Read every value below as a machine-learned estimate of what the stated method would give, not as a calculation or measurement. Some random noise has been added.

ML-r2SCAN+rVV10 puts the film-substrate work of separation (including relaxation, with the impurity remaining on the surface where it is more stable) for the Li(110)/N-terminated ε-Fe2N-structured Ta₂N(1̄21̄1) stack with Cl at an areal density of 3.9 nm^-2 between the layers (remark: this method has passed no lab check, and failed one on pairs that react) at 2.0 J/m2.
Method: ML-DFT-r2SCAN; property: relaxed work of separation (cost per unit area of detaching the film, with the impurity on the more favourable face); structure: Os(0001) on wurtzite-structured ZnO(101̄0) with C at 0.19 monolayer coverage between them (remark: not checked against measurements); value: 1.2 J/m2.
With exchange and correlation described by ML-DFT-r2SCAN, the relaxed work of separation (impurity left on the energetically preferred surface) for the Cu(111)-on-MnP-structured NiGe(210) interface carrying Zr impurities at 7.0e14 cm⁻² (remark: not checked against measurements) is about 2.5 J/m2.
The ML-r2SCAN+rVV10 prediction for the relaxed separation energy per unit area of the Sb(0001)/delafossite-structured PdCoO₂(011̄2) interface after the addition of 4.1e14 atoms/cm² of O (remark: this method has passed no lab check, and failed one on pairs that react) is 1.0 J/m2.
If ML-DFT-r2SCAN is used for TiN(001) bonded to fluorite-structured ThO₂(111) with Cl impurities at 1.1e15 cm⁻² in between (remark: not checked against measurements), the resulting relaxed work of separation (impurity left on the energetically preferred surface) is about 0.2 J/m2.
At the ML-DFT-r2SCAN level, the relaxed work of adhesion for the Au(001)/CuAl2-structured Ni₂B(112) junction incorporating 2.4e14 atoms/cm² of Zr (remark: not checked against measurements) is 2.4 J/m2.
For a system consisting of Hf-terminated orthorhombic perovskite-structured SrHfO₃(101) coated with Ni(111), with S impurities at 9.8e14 cm⁻² at the boundary (remark: not checked against measurements), the ML-DFT-r2SCAN relaxed work of adhesion is 0.1 J/m2.
The work of separation obtained with ML-r2SCAN+rVV10 for Sn(100) on B-terminated aluminium diboride-structured ScB₂(112̄1) with a sheet density of 9.5e14 Cr atoms per cm² trapped beneath the film (remark: this method has passed no lab check, and failed one on pairs that react) is 2.8 J/m2.
In the ML-r2SCAN+rVV10 description of Pd(111) on ZrO₂(101) (tetragonal zirconia type) with F at 3/4 monolayer coverage trapped beneath the film (remark: this method failed a lab check: a work of adhesion's change between two substrates), the relaxed interfacial work of separation is 1.8 J/m2.
Note that the ML-DFT-r2SCAN relaxed separation work (lower of the values for leaving the impurity on the film or on the substrate) for Ta(110) on TiSi₂(010) (C54 type) with Mg at 7.9 atoms per nm² trapped beneath the film (remark: not checked against measurements) is 2.02 J/m2.
If you need the work of adhesion (energy per area to part the interface into relaxed surfaces, leaving the impurity where the energy is lower) for Sn(100) on Co-terminated FeSi-structured CoSi(111) with Cl at 13.6 atoms per nm² trapped beneath the film (remark: not checked against measurements), ML-DFT-r2SCAN gives about 0.7 J/m2.
The ML-DFT-r2SCAN value of the interfacial work of separation (both surfaces relaxed, impurity retained by the one that binds it more strongly) for the interface between Al(001) and ζ-Fe2N-structured Mo₂C(110) containing 2.5 atoms of Si per square nanometre (remark: not checked against measurements) is about 2.5 J/m2.
With ML-DFT-r2SCAN, the film-substrate work of separation (including relaxation, with the impurity remaining on the surface where it is more stable) for the Ag(111)-on-TaN-terminated ε-Fe2N-structured Ta₂N(112̄1) interface carrying a sheet density of 1.2e15 S atoms per cm² (remark: not checked against measurements) is 0.27 J/m2.
The predicted relaxed work of separation (cost per unit area of detaching the film, with the impurity on the more favourable face) for the Cu(111)-on-TiSi-terminated Mn5Si3-structured Ti₅Si₃(0001) interface carrying S at a coverage of 0.11 ML (remark: not checked against measurements), using ML-DFT-r2SCAN, is 1.22 J/m2.
